- Au3AlSn in C2/m: ML-r2SCAN modulus of elasticity in shear 22.6 GPa
- RaBi₃B₆HN₁₀ in P1̄, neutral N vacancy (VN), under nitrogen-rich conditions: ML-r2SCAN E_form 3.43 eV
- Cu(100)/single-layer ZrS₃ contact: ML-r²SCAN+rVV10 with HSE06 band edges (remark: this method failed a lab check) n-type barrier height 0.25 eV
- BaAu₃Si₂ in Pnma: ML-r2SCAN estimated VBM–CBM gap 0.00 eV
- Ti alloyed with Ni (T = 900 K): ML-r2SCAN intergranular segregation free energy -0.63 eV
- Ge(111)/Pd₂B interface: ML-r2SCAN specific interfacial energy 0.19 J/m^2
- magnesium boronitride in P6₃/mmc, B-site Si (SiB), in the growth environment that most promotes this defect: ML-r²SCAN with HSE06 band edges (remark: further charges may be stable) E_form (EF at midgap) 3.35 eV
- a-Mg20.9Si12.1Al8.8O58.2: an ML model of a learned potential density 2.74 g/cm3